Surrogate-model predictions for known or invented materials (not simulated directly):

Calculations on AgBa$_2$O$_3$ (space group No. 71) with ML-r2SCAN+rVV10 yield a plasma frequency of 2.55 eV.
With ML-r²SCAN, we obtain for Rh$_2$ThSi$_2$ (space group No. 82) a plasma frequency of 2.75 eV.